Machine-learned estimates follow: all values approximate what the named method would give, and none is a calculation or measurement. Some random noise has been added.

For a single Mg atom replacing Si at the plane of contact between VRh3 and SiGe(001) (remark: an idealized interface), the interfacial segregation energy at the surrogate r2SCAN level of theory is -1.73 eV.
For the CoSi/Si(111) interface with a single Be atom replacing Si (remark: an idealized interface), the segregation energy (best interface site versus semiconductor bulk, negative values favour pile-up) expected from surrogate r2SCAN is -2.0 eV.
The entry for germanium with Zn at a site normally held by Ge sitting right next to the Cd_Ge substitutional defect records the surrogate HSE06 neutral-pair binding energy as 0.7 eV.
With surrogate r2SCAN+rVV10, the interfacial work of separation (both surfaces relaxed, impurity retained by the one that binds it more strongly) for Co(0001) deposited over S impurities at 4.9e14 cm⁻² on AlN(10-10) (wurtzite structure) (remark: this method failed its lab check) is 0.8 J/m².
The surrogate r2SCAN value of the impurity-modified work of separation for an interface holding N at a dose of 1.5e15 cm^-2 between TiN(001) and α-cristobalite-type SiO2(001) (remark: not checked against measurements) is 1.08 J/m².
Using surrogate HSE06, we find that the neutral complex binding energy for C occupying one Se site next to La occupying one W site in monolayer WSe2 is 1.0 eV.
The binding energy (separated minus paired, all defects neutral) obtained with surrogate HSE06 for a complex of one Au atom adsorbed on the sheet and a single Ta atom replacing Mo at nearest-neighbour separation in monolayer MoS2 is 1.01 eV.
The entry for an interface holding Cl at 1/2 monolayer coverage between Ag(111) and N-ended ε-Fe2N-type Ta2N(11-21) (remark: this method has passed no lab check, and failed one on pairs that react) records the surrogate r2SCAN+rVV10 relaxed separation work as about 0.5 J/m2.
